Surrogate-model predictions (not calculations)

According to ML-r²SCAN, TbCu4Au (F-43m) (remark: 4f levels left out) has a predicted band gap of 0.00 eV. At the ML-r²SCAN+rVV10 with HSE06 band edges level, Cs₂HgO₂(101) on top of Ca₂Si(100) shows a valence offset (film less substrate) of -3.32 eV.